Estimates for ideal, clean interfaces

Formula; Functional; Remark; Ideal work of separation [J m⁻²]
FePt(101) (P4/mmm) on Sb₂Se₃(100) (Pnma); ML-predicted r2SCAN+rVV10; this method failed a lab check: work of separation; 1.69
SrSnO₃(010) (Pnma) on AlP(100) (F4̄3m); ML-predicted r2SCAN+rVV10; -; 2.01
Gd₂Sn₂O₇(110) (Fd3̄m) on Ca₂Ta₂O₇(110) (Fd3̄m); ML-predicted r2SCAN+rVV10; -; 3.12
P6222 TaGe2(0001) on P-3m1 La2O2Se(0001); ML-predicted r2SCAN+rVV10; this method failed a lab check: work of separation; 1.54
Ti₂N(110) (P4₂/mnm) on HoAuSn(110) (F4̄3m); ML-predicted r2SCAN+rVV10; this method failed a lab check: work of separation; 3.07
ZnV₂O₆(001) (C2/m) on ScAlN₂(110) (Pmc2₁) [wurtzite (10-10)]; ML-predicted r2SCAN+rVV10; -; 2.11
NbSe₃(001) (P2₁/m) on HgF₂(110) (Fm3̄m); ML-predicted r2SCAN+rVV10; this method failed a lab check: work of separation; 1.01
Ag(100) (Fm3̄m) on ZrTe(101̄1) (P6̄m2); ML-predicted r2SCAN+rVV10; -; 1.78
Ti₂O(0001) (P3̄m1) on ZrNi₃(0001) (P6₃/mmc); ML-predicted r2SCAN+rVV10; -; 4.65
Nb₃Ge(111) (Pm3̄n) on Ho(101̄1) (P6₃/mmc); ML-predicted r2SCAN+rVV10; -; 3.23
MgPd(100) (Pm3̄m) on CaCl₂(100) (Pnnm); ML-predicted r2SCAN+rVV10; this method failed a lab check: work of separation; 0.52
Pm-3m FeCo(110) on Fm-3m Ac(110); ML-predicted r2SCAN+rVV10; -; 2.54
Rh(110) (Fm3̄m) on Bi₃Se₄(0001) (R3̄m); ML-predicted r2SCAN+rVV10; -; 2.61
YNi₂(111) (Fd3̄m) on SrMg₂Bi₂(0001) (P3̄m1); ML-predicted r2SCAN+rVV10; this method failed a lab check: work of separation; 2.07
Ru(101̄0) (P6₃/mmc) on Ta₂GaC(0001) (P6₃/mmc); ML-predicted r2SCAN+rVV10; -; 6.31
K(110) (Im3̄m) on Cu₃Sn(021) (Pmmn); ML-predicted r2SCAN+rVV10; -; 1.11
SrIn₂P₂(0001) (P6₃/mmc) on BaGeF₆(112̄0) (R3̄m); ML-predicted r2SCAN+rVV10; -; 0.45
Mo₃Ge(110) (Pm3̄n) on Co(0001) (P6₃/mmc); ML-predicted r2SCAN+rVV10; -; 4.22
P4/mmm TaRu(111) on Fm-3m Ac(110); ML-predicted r2SCAN+rVV10; -; 3.49
YPt₂(111) (Fd3̄m) on MoC(101̄0) (P6̄m2); ML-predicted r2SCAN+rVV10; -; 3.9
interface between Re(0001) and LaGaO₃(010) (orthorhombic perovskite structure); ML-predicted r2SCAN+rVV10; this method failed a lab check: a work of adhesion's change between two substrates; 2.54
V₃Sn(100) (Pm3̄n) on Zr₃O(101̄1) (R3̄c); ML-predicted r2SCAN+rVV10; -; 3.52
Ni₃Se₂(101̄1) (R32) on ZnIn₂Se₄(100) (I4̄); ML-predicted r2SCAN+rVV10; this method failed a lab check: work of separation; 0.62
Pnma Co2Si(101) on Immm Nb3B4(001); ML-predicted r2SCAN+rVV10; -; 5.02